Predictions of a model fitted to DFT for real and hypothetical materials:

When Li2MgMnF6 (space group P21/c) is calculated with ML-r2SCAN+U, with HSE06's ε∞, the total (electronic + ionic) dielectric constant is 8.3. We ran ML-r2SCAN+rVV10 on the (10-14) surface plane of ordered IrSb1.5As1.5 (space group R-3, no. 148) and found that its surface formation energy is 1.40 J/m^2. When the β-Al0.5In0.25Ga1.25O3/β-Al0.5Ga1.5O3 heterojunction on a (001) β-Al0.75Ga1.25O3 substrate is calculated with an ML model of a dielectric-dependent hybrid + SOC (remark: this method failed a lab check), the conduction-band offset (β-Al0.5Ga1.5O3 minus β-Al0.5In0.25Ga1.25O3) is 0.26 eV. When Sc2GaCo3 (space group I-43m) is calculated with ML-DFT-r2SCAN, the shear modulus is 46.6 GPa.